These calculated values have been blurred a little, so none is exact

{"compound": "HfO2", "space_group": "Pca21", "system": "C on O's site next to Ta on Hf's site", "method": "approximate HSE06 hybrid DFT", "remark": "C_O–Ta_Hf(+7) may not be converged; the host may rearrange around C_O(+6); C_O(+6) may not be converged", "complex binding energy (positive if bound) for C_{O}⁺⁶ + Ta_{Hf}⁺¹ ⇌ (C_{O}-Ta_{Hf})⁺⁷ [eV]": -1.38}
{"compound": "corundum (Al2O3)", "system": "nitrogen-carbon pair (NO–CO)", "method": "approximate HSE06 hybrid DFT", "complex binding energy (positive if bound) for C_{O}⁰ + N_{O}⁻¹ ⇌ (C_{O}-N_{O})⁻¹ [eV]": 0.78}
{"compound": "AlN", "system": "hafnium-boron pair (HfAl–BAl)", "method": "approximate HSE06 hybrid DFT", "acceptor ionization energy (0/−1) [eV]": 5.27}
{"compound": "SiC", "space_group": "F-43m", "system": "Ge migration by the interstitial mechanism, 3C, charge +4", "method": "approximate r2SCAN meta-GGA", "migration barrier for 3D percolation [eV]": 4.48}
{"compound": "wurtzite GaN", "space_group": "P63mc", "system": "B on Ga's site next to Li on Ga's site", "method": "approximate HSE06 hybrid DFT", "remark": "the host may rearrange around B_Ga–Li_Ga(+2)", "complex binding energy (positive if bound) for B_{Ga}⁺¹ + Li_{Ga}⁺¹ ⇌ (B_{Ga}-Li_{Ga})⁺² [eV]": 1.01}
{"compound": "c-BN", "system": "vacancy-sulfur pair (VN–SN)", "method": "approximate HSE06 hybrid DFT", "remark": "S_N–v_N(0) can rearrange into a lower defect; S_N–v_N can rearrange into a lower defect; v_N can rearrange into a lower defect", "complex binding energy (positive if bound) for neutral defects [eV]": 3.3}
{"compound": "hexagonal La2O3", "space_group": "#164", "system": "vacancy-vacancy pair (VO–VLa)", "method": "approximate HSE06 hybrid DFT", "remark": "the host may rearrange around v_La–v_O(+1)", "transition level ε(+1/−1) measured from the VBM [eV]": 0.54}